Estimates for ideal, clean interfaces

ML-predicted r2SCAN+rVV10 gives I-42d MgGeP2(110) on F-43m GaN(110) a work of separation of 1.42 J m-2.
ML-predicted r2SCAN+rVV10 gives Pm-3m ThRh3(100) on Pnma NiSi(111) a work of separation of 5.25 J m-2.
ML-predicted r2SCAN+rVV10 predicts that R-3c Zr3O(10-11) on Fm-3m BaO(100) (remark: this method failed a lab check: work of separation) has a work of separation of 1.39 J m-2.
ML-predicted r2SCAN+rVV10 predicts that TbMg(100) on LiBr(110) (remark: this method failed a lab check: work of separation) has a work of separation of 0.83 J m-2.
ML-predicted r2SCAN+rVV10 gives Ta₂Si(211) on La₂O₂S(01-11) (remark: this method failed a lab check: work of separation) a work of separation of 1.36 J m-2.
ML-predicted r2SCAN+rVV10 gives Ta(110)/MgTiO₃(0001) (remark: this method failed a lab check: a work of adhesion's change between two substrates) a work of separation of 1.85 J m-2.
ML-predicted r2SCAN+rVV10 gives Pd(111) on Ta₄N₅(100) a work of separation of 3.39 J m-2.
ML-predicted r2SCAN+rVV10 predicts that F-43m InAs(100) on Fdd2 Ba3P4(110) has a work of separation of 1.03 J m-2.
ML-predicted r2SCAN+rVV10 predicts that YGe(111) on Cu₂ZnSiS₄(010) (remark: this method failed a lab check: work of separation) has a work of separation of 0.88 J m-2.
ML-predicted r2SCAN+rVV10 gives CuS₂(100) on Sr₃Ti₂O₇(001) (remark: this method failed a lab check: work of separation) a work of separation of 0.57 J m-2.
ML-predicted r2SCAN+rVV10 gives RbTmO₂(0001) on ZnTe(110) a work of separation of 0.24 J m-2.
ML-predicted r2SCAN+rVV10 predicts that TiB(001) on SrTe(100) (remark: this method failed a lab check: work of separation) has a work of separation of 1.2 J m-2.